Surrogate-model predictions

{"formula": "P4132 Mo3Al2C(100) on Cmcm TaB(010)", "xc": "surrogate r2SCAN+rVV10", "work of separation per unit area [J m-2]": 5.46}
{"formula": "SnO₂(100) covered by Zr₅Ge₃(101̄0)", "xc": "surrogate r2SCAN+rVV10", "remark": "this method failed a lab check: work of separation", "work of separation per unit area [J m-2]": 5.09}
{"formula": "P-3m1 Ta2C(01-11) on Pm-3m SrMg(110)", "xc": "surrogate r2SCAN+rVV10", "work of separation per unit area [J m-2]": 1.91}
{"formula": "Ca₃BiN(100) covered by MgWO₄(010)", "xc": "surrogate r2SCAN+rVV10", "work of separation per unit area [J m-2]": 1.27}
{"formula": "P-6m2 TaN(11-20) on C2/c Ta6S(001)", "xc": "surrogate r2SCAN+rVV10", "work of separation per unit area [J m-2]": 4.7}
{"formula": "P42/mnm TaO2(101) on Fd-3m ScNi2(111)", "xc": "surrogate r2SCAN+rVV10", "work of separation per unit area [J m-2]": 3.05}
{"formula": "LaCrO₃(001) covered by GdAlO₃(001)", "xc": "surrogate r2SCAN+rVV10", "work of separation per unit area [J m-2]": 3.45}
{"formula": "Nb₄O₅(201) covered by NdZn(111)", "xc": "surrogate r2SCAN+rVV10", "work of separation per unit area [J m-2]": 2.03}
{"formula": "In(101) covered by PrMg(100)", "xc": "surrogate r2SCAN+rVV10", "work of separation per unit area [J m-2]": 1.96}
{"formula": "NiAl(110) covered by NiMnSb(111)", "xc": "surrogate r2SCAN+rVV10", "work of separation per unit area [J m-2]": 2.89}
{"formula": "Pnma Co2Si(101) on I4/mmm Rb2HgO2(110)", "xc": "surrogate r2SCAN+rVV10", "remark": "this method failed a lab check: work of separation", "work of separation per unit area [J m-2]": 1.28}
{"formula": "FeRh(110) covered by InTe(110)", "xc": "surrogate r2SCAN+rVV10", "work of separation per unit area [J m-2]": 2.02}
{"formula": "I4/mmm RbAgO(110) on R-3m KLaS2(0001)", "xc": "surrogate r2SCAN+rVV10", "work of separation per unit area [J m-2]": 0.4}
{"formula": "Ag(111) covered by YAg(111)", "xc": "surrogate r2SCAN+rVV10", "work of separation per unit area [J m-2]": 2.18}
{"formula": "AcH₂(110) covered by Mo(110)", "xc": "surrogate r2SCAN+rVV10", "work of separation per unit area [J m-2]": 1.67}
{"formula": "NbB₂(0001) covered by Hf₅Al₃N(0001)", "xc": "surrogate r2SCAN+rVV10", "work of separation per unit area [J m-2]": 4.93}